Machine-learning estimates, not calculations

crystal & method & remark & W$_{sep}$ [J/m2] \\
\hline
Sr(001) on BeO(10−10) (wurtzite structure) & ML-r²SCAN+rVV10 & this method failed a lab check: a work of adhesion's change between two substrates & 0.61 \\
Cu (100)/Nb$_3$Sn (100) & ML-r²SCAN+rVV10 & - & 3.15 \\
RhSi (100)/PtO$_2$ (010) & ML-r²SCAN+rVV10 & this method failed a lab check: work of separation & 2.89 \\
R-3m KLaO2(10-14) on F-43m GaP(100) & ML-r²SCAN+rVV10 & - & 1.26 \\
HfW$_2$ (110)/Li$_3$Sb (110) & ML-r²SCAN+rVV10 & this method failed a lab check: work of separation & 2.11 \\
ZnSe (111)A/InSe (0001) [P6$_3$/mmc] & ML-r²SCAN+rVV10 & - & 0.33 \\
P63/mmc Ti(0001) on P63/mmc Tm(0001) & ML-r²SCAN+rVV10 & - & 3.21 \\
In (001)/Ca$_3$AsN (100) & ML-r²SCAN+rVV10 & this method failed a lab check: work of separation & 1.03 \\
YMg (110)/MoN (10$\bar{1}$0) & ML-r²SCAN+rVV10 & - & 3.21 \\
Ir$_2$Si (010)/RuAl (110) & ML-r²SCAN+rVV10 & - & 5.11 \\
Pm-3m CoAl(100) on Fd-3m Si(100) & ML-r²SCAN+rVV10 & this method failed a lab check: work of separation & 6.27 \\
Fd-3m Ge(111) on R-3m RbHoO2(0001) & ML-r²SCAN+rVV10 & - & 0.44 \\
CuSe$_2$ (010)/TiAl$_3$ (112) & ML-r²SCAN+rVV10 & - & 1.62 \\
Zr$_3$Te (110)/AgIn$_5$Se$_8$ (001) & ML-r²SCAN+rVV10 & this method failed a lab check: work of separation & 3.2 \\
P21/m HfTe3(001) on C2/m Ni3Sn4(001) & ML-r²SCAN+rVV10 & - & 1.06 \\
LaRh (010)/Co$_2$MnGa (110) & ML-r²SCAN+rVV10 & - & 2.64 \\